At the ML-r2SCAN+rVV10 with HSE06 band edges level, the ZrSiTe/single-layer MoSSe (Se side down) junction (remark: this method failed a lab check) shows an electron barrier of 1.32 eV.
According to ML-r²SCAN, the tetragonal La21 Mg8 Sr3 Y16(310) surface (space group P4/mmm, no. 123) has a surface energy of 0.86 J/m².
At the ML-r2SCAN+rVV10 level, cubic Hf1 Na8 Sb4 (space group Fd-3m, no. 227) shows a formation energy of -0.57 eV per atom.
At the ML-r2SCAN with hybrid band edges level, amorphous CaO on top of 3C-SiC (remark: a learned potential made the glass; this method failed a lab check) shows an electron barrier of 2.07 eV.
According to ML-r²SCAN, amorphous Si73B15Al12 oxide (remark: a learned potential made the glass) has a static dielectric constant of 3.96.
At the ML-r²SCAN level, Sc7FeAu8O16 (space group P-1) shows a mean electron effective mass of 8.3 electron masses.
At the ML-HSE06 level, the (101) surface of Sr2OSe (space group I-42d) (from the bulk band edges) shows an ionization potential of 4.59 eV.
At the ML-r²SCAN level, cubic Cr2 Ge2 N6 Si1 (space group I23, no. 197) (evaluated at temperature T = 300 K) shows an isotopically pure lattice thermal conductivity of 56 W/(m K).
According to ML-r²SCAN, the a-SiO2/a-HfO2 interface with Tb–Pm oxide interlayer (cation ratio 50:50) (remark: a learned potential made the glass; this method failed a lab check; the HfO2 is largely crystalline) has a threshold shift of -0.489 V.
At the ML-r²SCAN level, cubic Au3 Bi4 Y3 (space group I-43d, no. 220) shows a hole mass of 1.07 m_e.
At the ML-r2SCAN+rVV10 level, monoclinic Ge1 Mn1 Ru1 (space group C2/m, no. 12) shows a plasma frequency of 2.69 eV.
According to ML-r2SCAN+rVV10 with HSE06 band edges, tetragonal CuAlSe2 (110)/orthorhombic Si2N2O (010) has a valence offset (film less substrate) of 1.56 eV.